Estimates for ideal, clean interfaces

Calculations on cubic SrTl(110) on top of γ-Ni(111) with ML-estimated r2SCAN+rVV10 yield a separation work of 2.48 J/m^2.